Estimates from a network trained on simulations for real and hypothetical materials.

NiRh3Ir (P-1), (110) face
functional: ML-DFT (r2SCAN)
adsorption energy E_ads of O at the r2SCAN level: 0.1 eV

Mg14NiGa (Amm2), (001) face
functional: ML-RPBE
OH adsorption energy using the revised PBE functional of Hammer, Hansen and Nørskov: -1.4 eV

YRh3Sb (I4mm), (112) face
functional: ML-RPBE
NH2 adsorption energy using the revised PBE functional of Hammer, Hansen and Nørskov: -0.3 eV

DyZn4In8 (I4/mmm), (100) face
functional: ML-RPBE
CH3 adsorption energy using the revised PBE functional of Hammer, Hansen and Nørskov: 0.9 eV

Be2NbO4 (I4/mmm), (101) surface
functional: ML-RPBE
hydrogen adsorption energy calculated with the RPBE functional: -0.4 eV

HgGaIn2 (Cmcm), (131) face
functional: ML-RPBE
sulfur adsorption energy calculated with the RPBE functional: -0.4 eV

Bi2AgSn (P63/mmc), (10-12) face
functional: ML-DFT (r2SCAN)
adsorption energy E_ads of H at the r2SCAN level: 0.3 eV

Sm2Co2Nb3 (C2/m), (100) face
functional: ML-RPBE
CO adsorption energy using the revised PBE functional of Hammer, Hansen and Nørskov: -2.2 eV

YVCo3 (Fm-3m), (100) face
functional: ML-RPBE
CH3 adsorption energy using the revised PBE functional of Hammer, Hansen and Nørskov: 0.2 eV

Ir5Zn2GeB2 (P4/mbm), (221) surface
functional: an ML model of the study of adsorption in HSE06+D4 (starting from r²SCAN+rVV10's structures)
adsorption energy E_ads of CO calculated using HSE06 with the D4 dispersion correction: -2.3 eV

YHfO2 (R-3m), (10-14) surface
functional: ML-RPBE
OH adsorption energy using the revised PBE functional of Hammer, Hansen and Nørskov: -2.0 eV

Mg4Al2ScAs (P-3m1), (01-14) surface
functional: an ML model of the study of adsorption in HSE06 (starting from r²SCAN's structures)
hydrogen adsorption energy calculated with the HSE06 hybrid functional: -0.5 eV